Estimates, from a fitted model

Columns: ML-estimated coefficient of thermal conductivity [W/(m K)]; ML-estimated formation enthalpy [eV/atom]; ML-estimated average volume per atom [Å^3]; ML-estimated Debye temperature θ_D [K]; ML-estimated compression modulus [GPa]
GeC 536 0.12 11.92 740 200
Bi1.14Sb0.86Te3 1.2 -0.14 32.8 160 38
Sr$_2$LiGeAsP$_2$ 1.6 -0.92 23.5 300 47
Cd0.98Be0.02Te 3.3 -0.49 33.0 160 42
ScBr$_3$ 1.7 -1.99 30.5 170 15
Ni$_7$Ge$_3$Bi$_4$Pt$_2$ 12 -0.23 16.52 220 110
TiInRu 7.4 -0.43 16.78 330 150
SbCdRu (F$\bar{4}$3m) 14 -0.14 20.0 260 110